ML-r2SCAN gives Au3Pt2Zn (P4/mmm) a ratio of absorption cross-section to particle volume for a small sphere suspended in water at wavelengths of 700 to 1350 nm of 4.49 μm²/μm³. ML-r2SCAN predicts that Al9Ge6PtRh2Zr9 (P-62m, No. 189) has a ratio of absorption cross-section to particle volume for a small sphere suspended in water at wavelengths of 700 to 1350 nm of 4.12 μm²/μm³. ML-r2SCAN gives FeLa7 (Fm-3m) a ratio of absorption cross-section to particle volume for a small sphere suspended in water at wavelengths of 700 to 1350 nm of 3.24 μm²/μm³. ML-r2SCAN gives C6LaRuSc (P312, No. 149) a ratio of absorption cross-section to particle volume for a small sphere suspended in water at wavelengths of 700 to 1350 nm of 6.06 μm²/μm³. ML-r2SCAN+rVV10 gives Pr5Cr5Se6S4 (P-43m) a ratio of absorption cross-section to particle volume for a small sphere suspended in water at wavelengths of 700 to 1350 nm of 4.84 μm²/μm³. ML-r2SCAN predicts that FeLaTi (P4/nmm, No. 129) has a ratio of absorption cross-section to particle volume for a small sphere suspended in water at wavelengths of 700 to 1350 nm of 4.63 μm²/μm³. ML-r2SCAN predicts that Pt3Si2Sr (P6/mmm, No. 191) has a ratio of absorption cross-section to particle volume for a small sphere suspended in water at wavelengths of 700 to 1350 nm of 4.70 μm²/μm³. ML-r2SCAN gives Co4Ge12InLa7 (P4/m, No. 83) a ratio of absorption cross-section to particle volume for a small sphere suspended in water at wavelengths of 700 to 1350 nm of 4.88 μm²/μm³.